Learned estimates of DFT results for known or invented materials (not simulated directly):

We ran ML-r2SCAN+rVV10 on single-layer MoSe₂/Bi(0001) and found that its unrelaxed work of separation is 0.29 J/m².
We ran ML-r2SCAN+rVV10 on single-layer antimonene/MoSi₂(110) and found that its unrelaxed work of separation is 1.38 J/m².
We ran ML-r2SCAN+rVV10 on monolayer SnSe on As(0001) and found that its unrelaxed work of separation is 0.37 J/m².
When single-layer GaSe/TiN(100) is calculated with ML-r2SCAN+rVV10, the unrelaxed work of separation is 0.59 J/m².
When single-layer PdSe₂/Sn(101) is calculated with ML-r2SCAN+rVV10, the unrelaxed work of separation is 0.57 J/m².
When single-layer WSe₂/Ag(111) is calculated with ML-r2SCAN+rVV10, the unrelaxed work of separation is 0.64 J/m².
When single-layer MoS₂/W(110) is calculated with ML-r2SCAN+rVV10, the unrelaxed work of separation is 1.91 J/m².
When monolayer MoSi2N4 on Ag(100) is calculated with ML-r2SCAN+rVV10, the unrelaxed work of separation is 0.43 J/m².
When monolayer MoSe2 on Tl(0001) is calculated with ML-r2SCAN+rVV10, the unrelaxed work of separation is 0.48 J/m².
We ran ML-r2SCAN+rVV10 on single-layer PtSe₂/Fe(110) and found that its unrelaxed work of separation is 1.81 J/m².
We ran ML-r2SCAN+rVV10 on single-layer ZrSe₂/TaN(100) and found that its unrelaxed work of separation is 1.69 J/m².
When single-layer MoSe₂/WSi₂(110) is calculated with ML-r2SCAN+rVV10, the unrelaxed work of separation is 0.84 J/m².
We ran ML-r2SCAN+rVV10 on monolayer MoSe2 on IrO2(110) and found that its unrelaxed work of separation is 0.51 J/m².
When monolayer SnO on Au(110) is calculated with ML-r2SCAN+rVV10, the unrelaxed work of separation is 1.25 J/m².
When single-layer GaS/Ag(100) is calculated with ML-r2SCAN+rVV10, the unrelaxed work of separation is 0.47 J/m².
We ran ML-r2SCAN+rVV10 on monolayer antimonene on VN(100) and found that its unrelaxed work of separation is 0.56 J/m².
We ran ML-r2SCAN+rVV10 on single-layer GaSe/AuAl₂(111) and found that its unrelaxed work of separation is 0.35 J/m².
When single-layer ZrS₃/Cd(0001) is calculated with ML-r2SCAN+rVV10, the unrelaxed work of separation is 0.46 J/m².
When single-layer Bi₂Se₃/WSi₂(110) is calculated with ML-r2SCAN+rVV10, the unrelaxed work of separation is 1.46 J/m².
When monolayer HfS2 on Td-WTe2 is calculated with ML-r2SCAN+rVV10, the unrelaxed work of separation is 0.25 J/m².
When single-layer WSi₂N₄/Sc(101̄0) is calculated with ML-r2SCAN+rVV10, the unrelaxed work of separation is 0.42 J/m².
We ran ML-r2SCAN+rVV10 on monolayer HfS2 on Cu3Au(111) and found that its unrelaxed work of separation is 0.80 J/m².
We ran ML-r2SCAN+rVV10 on monolayer WSSe (S side down) on TaN(100) and found that its unrelaxed work of separation is 1.47 J/m².
We ran ML-r2SCAN+rVV10 on monolayer phosphorene on Pd(100) and found that its unrelaxed work of separation is 3.11 J/m².